| Crystal | Symmetry | System | Method | Defect formation enthalpy ΔH_f [eV] |
|---|---|---|---|---|
| rhombohedral La4Zn2GaAl | R-3m, rhombohedral | neutral Al-site vacancy, at the Al-rich extreme | ML-DFT (r2SCAN) | 1.2 |
| orthorhombic MnTiSn | Pnma, orthorhombic | neutral Mn-site vacancy, at the Mn-rich extreme | ML-DFT (r2SCAN) | 0.9 |
| rhombohedral CsLiUP2S8 | R-3c, rhombohedral | neutral Li-site vacancy, at the Li-rich extreme | ML-r2SCAN+rVV10 | 3.5 |
| orthorhombic TiV3C2N | Cmmm, orthorhombic | neutral C-site vacancy, at the C-rich extreme | ML-DFT (r2SCAN) | 1.3 |
| triclinic SmHgW2O8 | P-1, triclinic | neutral Hg-site vacancy, at the Hg-rich extreme | ML-DFT (r2SCAN) | 1.8 |
| CaTa4O11 | P6322 | neutral O vacancy, O-rich | ML-DFT (r2SCAN) | 5.5 |
| monoclinic K2CO3 | P2_1/m, monoclinic | neutral C-site vacancy, at the C-rich extreme | ML-DFT (r2SCAN) | 6.6 |
| orthorhombic Ca5YPd6 | Cmmm, orthorhombic | neutral Y-site vacancy, at the Y-rich extreme | ML-DFT (r2SCAN) | 3.0 |
| tetragonal HfAl4 | P4/mbm, tetragonal | neutral Hf-site vacancy, at the Hf-rich extreme | ML-DFT (r2SCAN) | 2.1 |
| monoclinic LaPt11Zn | C2/m, monoclinic | neutral Zn-site vacancy, at the Zn-rich extreme | ML-DFT (r2SCAN) | 2.0 |
| Cr2Se3 | Pbcn | neutral Cr vacancy, Cr-rich | ML-DFT (r2SCAN) | 3.0 |
| monoclinic Th2Na2Ge2N | C2/m, monoclinic | neutral N-site vacancy, at the N-rich extreme | ML-DFT (r2SCAN) | 3.6 |
| orthorhombic MgS | Pnma, orthorhombic | neutral S-site vacancy, at the S-rich extreme | ML-r2SCAN+rVV10 | 4.6 |
| tetragonal LaAlSbN | P4/nmm, tetragonal | neutral Al-site vacancy, at the Al-rich extreme | ML-DFT (r2SCAN) | 1.8 |
| SrCo3Si2 | P6/mmm | neutral Si vacancy, Si-rich | ML-DFT (r2SCAN) | 3.0 |
| tetragonal Li2ZnGeTe4 | I-4, tetragonal | neutral Te-site vacancy, at the Te-rich extreme | ML-DFT (r2SCAN) | 1.8 |